# Surrogate-model predictions for possibly hypothetical materials (not simulated directly)

amorphous Y$_{0.67}$Ta$_{0.33}$O$_{1.83}$ / ML-r2SCAN with HSE06's shift (remark: a learned potential made the glass; this method failed a lab check) / estimated E$_{g}$ (Tauc) 5.1 eV
Ga$_{0.125}$In$_{0.875}$As/Al$_{0.9375}$Ga$_{0.0625}$As$_{0.4375}$Sb$_{0.5625}$ heterojunction, coherently strained to (001)-oriented InAs / ML-HSE06 + spin-orbit coupling (remark: this method failed a lab check) / valence band offset of In$_{0.875}$Ga$_{0.125}$As with respect to Al$_{0.9375}$Ga$_{0.0625}$As$_{0.4375}$Sb$_{0.5625}$ 0.0 eV
trigonal BaRa$_{3}$Sr$_{2}$Ti$_{6}$O$_{18}$ in P3$_{1}$, #144 / ML-GW (G₀W₀@r2SCAN) / estimated energy gap 4.1 eV
Na$_{2}$O(111) [Fm$\bar{3}$m] grown on TlI(111) [Cmcm], lattice match 3 / ML-r2SCAN+rVV10 (remark: this method failed a lab check) / ideal work of separation (W$_{sep}$) 0.4 J/m²